Formula; Symmetry; Functional; Remark; Highest optical phonon frequency at Γ [1/cm]
Si2Te3S; Cm; ML-r²SCAN+rVV10; without LO-TO splitting; 518
Tl4CoGeF10; I4/mmm; ML-r2SCAN; without LO-TO splitting; 602
monoclinic C7H3RbN2O6; C2/c; ML-r²SCAN+rVV10; without LO-TO splitting; 3182
triclinic Na5Zn2AlF12; P-1; ML-r²SCAN+U; without LO-TO splitting; 617
tetragonal LiAgAl2Te4; I-4; ML-r²SCAN+rVV10; without LO-TO splitting; 356
orthorhombic CaFe5O7; Cmcm; ML-r²SCAN+U; without LO-TO splitting; 633
rhombohedral Ti4VTe8; R-3m; ML-r²SCAN+rVV10; without LO-TO splitting; 254
trigonal WMoTe2Se2; P3m1; ML-r²SCAN+rVV10; without LO-TO splitting; 322